Formula	Symmetry	Method	Result
Ga3Sn4Ge8	Cmmm	ML-DFT (r2SCAN)	daylight through a 10 nm film 19 %
palladium(II) chloride (PdCl2)	P21/c, no. 14	ML-r²SCAN+U and HSE06	strongest infrared line's intensity 68 km/mol
CaTiTe3	R-3	ML-DFT (r2SCAN)	density 4.9 g/cm³
Bi2AlGaO6	Cm, no. 8	ML-r²SCAN+U shifted to the HSE06 gap	refractive index at 589 nm 2.3
Ho3MgZrPt14Au2	P3m1, no. 156	ML-DFT (r2SCAN)	interband ε2 (1.5 eV) 28
TaVSi4	C2/m, no. 12	ML-DFT (r2SCAN)	hydrostatic bulk modulus 186 GPa
LiScSi2S6	C2/c	ML-DFT (r2SCAN)	longitudinal sound speed 5.7 km/s
monoclinic As2Te3(001) covered by rhombohedral GaGeTe(0001)	-	ML-r²SCAN+rVV10 with HSE06 band edges	conduction offset (film less substrate) 0.2 eV